Estimates from a network trained on simulations for real and hypothetical materials.

According to ML-r²SCAN, MgPd$_{2}$Zn$_{2}$ (space group C2/m) has a formation energy with SOC of -0.51 eV/atom.
At the ML-r²SCAN level, AuRh$_{3}$Sb$_{2}$ (space group C2/m) shows a formation energy with SOC of -0.27 eV/atom.
According to ML-r2SCAN+rVV10, NaCu2InCl8 (space group P-1) has a formation energy with SOC of -1.17 eV/atom.
At the ML-r²SCAN level, ScPuP4 (space group Pbam) shows a formation energy with SOC of -1.05 eV/atom.